Approximate values: calculated results with some random noise added.

Based on approximate r2SCAN, the segregation energy at the deepest site for Ru alloyed with Ta (T = 850 K) is estimated at -0.1 eV.
As for the Σ5(310) Mo tilt boundary decorated with S at the open substitutional site, the segregation energy per defect with approximate r2SCAN (VASP, on a learned potential's structure, coarse mesh) comes out at about -2.01 eV.
The approximate r2SCAN+rVV10 with HSE06 band edges value of the electron barrier from the lower sheet into the upper for a W0.5Mo0.5Se2/WSe2 van der Waals heterostructure is about -0.2 eV.
Question: For the silicon–silicon complex (SiHf–SiHf) in ZrHfO4 (Pc, ordered alloy) (remark: some electrons of Si_Hf–Si_Hf(-2) may be the host's own), what is the transition level above valence band (0/-2) in approximate PBE0? Answer: 5.18 eV.
The entry for the fluorine–vacancy complex (FO–VZn) in ZnO records the approximate PBE0 binding energy (positive if they attract) (F_O(+1) + v_Zn(-2) → F_O–v_Zn(-1)) as about 1.5 eV.
Based on approximate PBE0, the transition level above valence band (+3/+2) for the carbon–niobium complex (CO–NbHf) in baddeleyite-type HfO2 is estimated at 2.9 eV.
